amorphous Zr–Sr–La–O (22 at.% Zr, 8.6 at.% Sr, 6.7 at.% La and 62.7 at.% O) / ML-r²SCAN with HSE06's shift (remark: a learned potential made the glass; this method failed a lab check) / n at 633 nm: 2.042
amorphous Ge–Lu–Si–O–N (24 at.% Ge, 11.6 at.% Lu, 4.4 at.% Si, 31.8 at.% O and 28.2 at.% N) / ML-r²SCAN with HSE06's shift (remark: a learned potential made the glass; this method failed a lab check) / n at 633 nm: 2.069
amorphous Bi61W39 oxide / ML-r²SCAN with HSE06's shift (remark: a learned potential made the glass; this method failed a lab check) / n at 633 nm: 2.179
amorphous S42Zn26In17Zr15 oxide / ML-r²SCAN with HSE06's shift (remark: a learned potential made the glass; this method failed a lab check) / n at 633 nm: 1.783
amorphous Ta–B–Nb–Bi–O (12.9 at.% Ta, 10 at.% B, 6.5 at.% Nb, 2.9 at.% Bi and 67.7 at.% O) / ML-r²SCAN with HSE06's shift (remark: a learned potential made the glass; this method failed a lab check) / n at 633 nm: 2.000
amorphous Ga–Zr–O–N (41.8 at.% Ga, 3.6 at.% Zr, 24 at.% O and 30.6 at.% N) / ML-r²SCAN with HSE06's shift (remark: a learned potential made the glass; this method failed a lab check) / n at 633 nm: 2.235
amorphous Si–Ti–Zr–O–N (32 at.% Si, 5.6 at.% Ti, 2.4 at.% Zr, 20.4 at.% O and 39.6 at.% N) / ML-r²SCAN with HSE06's shift (remark: a learned potential made the glass; this method failed a lab check) / n at 633 nm: 2.058
amorphous Si–Ta–Y–O (17.6 at.% Si, 9.8 at.% Ta, 5.2 at.% Y and 67.4 at.% O) / ML-r²SCAN with HSE06's shift (remark: a learned potential made the glass; this method failed a lab check) / n at 633 nm: 1.740
amorphous Zr–Ca–Si–O–N (29.6 at.% Zr, 8.6 at.% Ca, 2.9 at.% Si, 29.4 at.% O and 29.4 at.% N) / ML-r²SCAN with HSE06's shift (remark: a learned potential made the glass; this method failed a lab check) / n at 633 nm: 2.435
amorphous Si–Ba–La–O (16.8 at.% Si, 16.8 at.% Ba, 6.4 at.% La and 60 at.% O) / ML-r²SCAN with HSE06's shift (remark: a learned potential made the glass; this method failed a lab check) / n at 633 nm: 1.756
amorphous Nb48Pb33Hf19 oxide / ML-r²SCAN with HSE06's shift (remark: a learned potential made the glass; this method failed a lab check) / n at 633 nm: 2.190
amorphous Al–Hf–Zr–O (24.7 at.% Al, 7.9 at.% Hf, 4.9 at.% Zr and 62.5 at.% O) / ML-r²SCAN with HSE06's shift (remark: a learned potential made the glass; this method failed a lab check) / n at 633 nm: 1.859
amorphous Li–Si–Ge–O (17.7 at.% Li, 16.9 at.% Si, 7.6 at.% Ge and 57.8 at.% O) / ML-r²SCAN with HSE06's shift (remark: a learned potential made the glass; this method failed a lab check) / n at 633 nm: 1.582
amorphous Hf–Y–O–N (27.8 at.% Hf, 12.5 at.% Y, 30.5 at.% O and 29.3 at.% N) / ML-r²SCAN with HSE06's shift (remark: a learned potential made the glass; this method failed a lab check) / n at 633 nm: 2.407
amorphous La50Sn36Po14 oxide / ML-r²SCAN with HSE06's shift (remark: a learned potential made the glass; this method failed a lab check) / n at 633 nm: 2.094
amorphous La–Zr–O (27.7 at.% La, 10.2 at.% Zr and 62 at.% O) / ML-r²SCAN with HSE06's shift (remark: a learned potential made the glass; this method failed a lab check) / n at 633 nm: 2.097
amorphous Ta–Ti–Te–O (14 at.% Ta, 9.6 at.% Ti, 7.4 at.% Te and 69 at.% O) / ML-r²SCAN with HSE06's shift (remark: a learned potential made the glass; this method failed a lab check) / n at 633 nm: 2.193
amorphous Si78B15Ag7 oxide / ML-r²SCAN with HSE06's shift (remark: a learned potential made the glass; this method failed a lab check) / n at 633 nm: 1.493
amorphous SiCN:H (24 at.% Si, 18 at.% C, 15 at.% N and 43 at.% H, density 2.721 g/cm³) / ML-r²SCAN with HSE06's shift (remark: a learned potential made the glass; this method failed a lab check) / n at 633 nm: 2.216
amorphous Sr–Ti–Zr–O (18.1 at.% Sr, 15 at.% Ti, 6.3 at.% Zr and 60.6 at.% O) / ML-r²SCAN with HSE06's shift (remark: a learned potential made the glass; this method failed a lab check) / n at 633 nm: 1.978
amorphous La–Ta–O (25.4 at.% La, 10.4 at.% Ta and 64.2 at.% O) / ML-r²SCAN with HSE06's shift (remark: a learned potential made the glass; this method failed a lab check) / n at 633 nm: 2.074
amorphous Nb60Zr40 oxynitride with 32% N / ML-r²SCAN with HSE06's shift (remark: a learned potential made the glass; this method failed a lab check) / n at 633 nm: 2.534
amorphous SbO (atomic ratio Sb:O = 84:16, density 2.329 g/cm³) / ML-r²SCAN with HSE06's shift (remark: a learned potential made the glass; this method failed a lab check) / n at 633 nm: 3.08
amorphous Zr–Zn–Hf–O (19 at.% Zr, 9.9 at.% Zn, 7.7 at.% Hf and 63.4 at.% O) / ML-r²SCAN with HSE06's shift (remark: a learned potential made the glass; this method failed a lab check) / n at 633 nm: 2.126
amorphous Hf55Sr33Mo12 oxide / ML-r²SCAN with HSE06's shift (remark: a learned potential made the glass; this method failed a lab check) / n at 633 nm: 1.958
amorphous Si–Zr–O–N (29.5 at.% Si, 6 at.% Zr, 51.6 at.% O and 12.9 at.% N) / ML-r²SCAN with HSE06's shift (remark: a learned potential made the glass; this method failed a lab check) / n at 633 nm: 1.700
amorphous P–W–O (17.1 at.% P, 10 at.% W and 72.9 at.% O) / ML-r²SCAN with HSE06's shift (remark: a learned potential made the glass; this method failed a lab check) / n at 633 nm: 1.754
amorphous Al–Hf–Zr–O (23 at.% Al, 8.9 at.% Hf, 5.2 at.% Zr and 62.8 at.% O) / ML-r²SCAN with HSE06's shift (remark: a learned potential made the glass; this method failed a lab check) / n at 633 nm: 1.878
amorphous Hf–Al–Ba–O (25 at.% Hf, 7.5 at.% Al, 3.2 at.% Ba and 64.3 at.% O) / ML-r²SCAN with HSE06's shift (remark: a learned potential made the glass; this method failed a lab check) / n at 633 nm: 1.977
amorphous Hf–Nb–Ti–O (16.7 at.% Hf, 11 at.% Nb, 3.8 at.% Ti and 68.5 at.% O) / ML-r²SCAN with HSE06's shift (remark: a learned potential made the glass; this method failed a lab check) / n at 633 nm: 2.167
amorphous Sn50Ga50 oxide / ML-r²SCAN with HSE06's shift (remark: a learned potential made the glass; this method failed a lab check) / n at 633 nm: 2.006
amorphous H44C29Si16O11 at 2.290 g/cm³ / ML-r²SCAN with HSE06's shift (remark: a learned potential made the glass; this method failed a lab check) / n at 633 nm: 1.988